Rough figures, taken from calculations and perturbed at random

At the approximate hybrid DFT (HSE06) level, Al on Zr's site next to Cl on O's site in monoclinic ZrO2 in P21/c shows a binding energy (positive if they attract) (Al_Zr(-1) + Cl_O(0) → Al_Zr–Cl_O(-1)) of 1.74 eV.
At the approximate hybrid DFT (HSE06) level, the (La_{Hf} + V_{O}) complex in monoclinic hafnium oxide in P2₁/c shows a binding energy (positive if they attract) (La_Hf(-1) + v_O(+2) → La_Hf–v_O(+1)) of 1.09 eV.
According to approximate hybrid DFT (HSE06), the (Al_{Zr} + V_{O}) complex in monoclinic HZO in Pc (an ordered alloy) has a binding energy (positive if they attract) (Al_Zr(-1) + v_O(+1) → Al_Zr–v_O(0)) of 0.95 eV.
According to approximate hybrid DFT (HSE06), the (C_{Al} + V_{Al}) complex in α-alumina in R3̄c (remark: the host may rearrange around v_Al(+1); v_Al can rearrange into a lower defect) has a binding energy (positive if they attract) (C_Al(+1) + v_Al(+1) → C_Al–v_Al(+2)) of 0.66 eV.
At the approximate hybrid DFT (HSE06) level, the (Hᵢ + Hᵢ) complex in cubic carbon in Fd3̄m shows a binding energy (positive if they attract) (between neutral defects) of 2.6 eV.
At the approximate hybrid DFT (HSE06) level, the (N_{P} + Sn_{In}) complex in zinc-blende indium phosphide in F4̄3m shows a binding energy (positive if they attract) (between neutral defects) of -0.36 eV.
At the approximate hybrid DFT (HSE06) level, Ga on As's site next to Se on As's site in zinc-blende GaAs in F-43m shows a binding energy (positive if they attract) (Ga_As(-1) + Se_As(+1) → Ga_As–Se_As(0)) of 0.34 eV.
At the approximate hybrid DFT (HSE06) level, the (In_{Si} + Niᵢ) complex in diamond cubic silicon shows a binding energy (positive if they attract) (In_Si(0) + Ni_i(0) → In_Si–Ni_i(0)) of 0.77 eV.
At the approximate hybrid DFT (HSE06) level, the (F_{O} + N_{O}) complex in bixbyite indium oxide in Ia3̄ shows a binding energy (positive if they attract) (F_O(+1) + N_O(+2) → F_O–N_O(+3)) of -0.49 eV.
At the approximate hybrid DFT (HSE06) level, the (Si_{Ga} + V_{Ga}) complex in zinc-blende gallium phosphide in F4̄3m (remark: Si_Ga–v_Ga can rearrange into a lower defect; v_Ga can rearrange into a lower defect) shows a binding energy (positive if they attract) (Si_Ga(+1) + v_Ga(-3) → Si_Ga–v_Ga(-2)) of 1.18 eV.
At the approximate hybrid DFT (HSE06) level, the (B_{Si} + P_{Si}) complex in orthorhombic disilicon dinitride oxide in Cmc2₁ (remark: some electrons of B_Si–P_Si(-4) may be the host's own; B_Si–P_Si(-4) may not be converged; the host may rearrange around B_Si–P_Si(-4); some electrons of P_Si(-3) may be the host's own) shows a binding energy (positive if they attract) (B_Si(-1) + P_Si(-3) → B_Si–P_Si(-4)) of -1.03 eV.
At the approximate hybrid DFT (HSE06) level, Zn on Ga's site next to a vacancy of In in InGaZnO4 in P2/m (an ordered alloy) (remark: the host may rearrange around Zn_Ga–v_In(-1); Zn_Ga–v_In can rearrange into a lower defect; the host may rearrange around v_In(0)) shows a binding energy (positive if they attract) (Zn_Ga(-1) + v_In(0) → Zn_Ga–v_In(-1)) of 0.14 eV.
At the approximate hybrid DFT (HSE06) level, the (Al_{Si} + Oᵢ) complex in beta-silicon nitride in P6₃/m (remark: the host may rearrange around Al_Si–O_i(-3); the host may rearrange around O_i(-2)) shows a binding energy (positive if they attract) (Fermi level at the conduction band's bottom) of -0.53 eV.
At the approximate hybrid DFT (HSE06) level, the (B_{Mg} + Hᵢ) complex in periclase (magnesium oxide) shows a binding energy (positive if they attract) (B_Mg(+1) + H_i(+1) → B_Mg–H_i(+2)) of 0.89 eV.
At the approximate hybrid DFT (HSE06) level, the (P_{Ge} + Fᵢ) complex in diamond-cubic germanium shows a binding energy (positive if they attract) (between neutral defects) of 1.4 eV.
At the approximate hybrid DFT (HSE06) level, the (Cᵢ + Cᵢ) complex in 4H-silicon carbide in P6₃mc shows a binding energy (positive if they attract) (C_i(+1) + C_i(+1) → C_i–C_i(+2)) of 3.68 eV.
According to approximate hybrid DFT (HSE06), the (Si_{Sc} + V_{Sc}) complex in bixbyite scandium oxide (remark: the host may rearrange around Si_Sc–v_Sc(+3); the host may rearrange around v_Sc(+2); a lower state of v_Sc(+2) may be missing) has a binding energy (positive if they attract) (Si_Sc(+1) + v_Sc(+2) → Si_Sc–v_Sc(+3)) of 1.14 eV.
At the approximate hybrid DFT (HSE06) level, the (S_{N} + V_{N}) complex in wurtzite aluminum nitride shows a binding energy (positive if they attract) (S_N(0) + v_N(-2) → S_N–v_N(-2)) of 1.49 eV.
According to approximate hybrid DFT (HSE06), Ga on Ti's site next to a vacancy of O in rutile TiO2 in P42/mnm (remark: sensitive to the host's soft mode) has a binding energy (positive if they attract) (Ga_Ti(0) + v_O(+2) → Ga_Ti–v_O(+2)) of 0.37 eV.
According to approximate hybrid DFT (HSE06), N on O's site next to N on O's site in ZrSiO4 in I41/amd has a binding energy (positive if they attract) (Fermi level at mid-gap) of -0.34 eV.
According to approximate hybrid DFT (HSE06), the (Sb_{Sn} + Zn_{Sn}) complex in rutile tin dioxide has a binding energy (positive if they attract) (Sb_Sn(+1) + Zn_Sn(+1) → Sb_Sn–Zn_Sn(+2)) of -0.32 eV.
According to approximate hybrid DFT (HSE06), As on Si's site next to P on Si's site in alpha-quartz SiO2 in P3221 has a binding energy (positive if they attract) (As_Si(+1) + P_Si(+1) → As_Si–P_Si(+2)) of -1.02 eV.
At the approximate hybrid DFT (HSE06) level, the (In_{Ga} + V_{Ga}) complex in β-gallium oxide in C2/m (remark: In_Ga–v_Ga(+1) can rearrange into a lower defect; In_Ga–v_Ga can rearrange into a lower defect; the host may rearrange around In_Ga–v_Ga(+1); v_Ga(+1) can rearrange into a lower defect; the host may rearrange around v_Ga(+1); v_Ga can rearrange into a lower defect) shows a binding energy (positive if they attract) (In_Ga(0) + v_Ga(+1) → In_Ga–v_Ga(+1)) of -0.86 eV.
At the approximate hybrid DFT (HSE06) level, the (C_{N} + V_{N}) complex in cubic boron nitride in F4̄3m (remark: C_N–v_N can rearrange into a lower defect; v_N can rearrange into a lower defect) shows a binding energy (positive if they attract) (C_N(-1) + v_N(0) → C_N–v_N(-1)) of 0.29 eV.
At the approximate hybrid DFT (HSE06) level, the (V_{Si} + V_{Si}) complex in zinc-blende SiGe (an ordered alloy) (remark: v_Si–v_Si(+1) can rearrange into a lower defect; v_Si–v_Si can rearrange into a lower defect) shows a binding energy (positive if they attract) (v_Si(0) + v_Si(+1) → v_Si–v_Si(+1)) of 0.64 eV.
At the approximate hybrid DFT (HSE06) level, a vacancy of Ga next to interstitial F in wurtzite GaN in P63mc (remark: v_Ga–F_i can rearrange into a lower defect; F_i can rearrange into a lower defect) shows a binding energy (positive if they attract) (v_Ga(0) + F_i(-1) → v_Ga–F_i(-1)) of 2.16 eV.
According to approximate hybrid DFT (HSE06), the (V_{La} + Hᵢ) complex in hexagonal lanthanum oxide (remark: the host may rearrange around v_La–H_i(0); the host may rearrange around v_La(0)) has a binding energy (positive if they attract) (between neutral defects) of 4.86 eV.
According to approximate hybrid DFT (HSE06), Si on Al's site next to a vacancy of Al in rhombohedral LaAlO3 in R-3c (remark: the host may rearrange around Si_Al–v_Al(+2); the host may rearrange around v_Al(+1)) has a binding energy (positive if they attract) (Si_Al(+1) + v_Al(+1) → Si_Al–v_Al(+2)) of 0.35 eV.
At the approximate hybrid DFT (HSE06) level, the (V_{Te} + V_{Te}) complex in zinc-blende cadmium telluride in F4̄3m shows a binding energy (positive if they attract) (Fermi level at the conduction band's bottom) of 0.53 eV.
According to approximate hybrid DFT (HSE06), a vacancy of O next to interstitial H in wurtzite ZnO in P63mc has a binding energy (positive if they attract) (Fermi level at the valence band's top) of -0.36 eV.
According to approximate hybrid DFT (HSE06), the (C_{S} + V_{W}) complex in 2H-tungsten disulfide in P6₃/mmc has a binding energy (positive if they attract) (C_S(-1) + v_W(-1) → C_S–v_W(-2)) of 0.76 eV.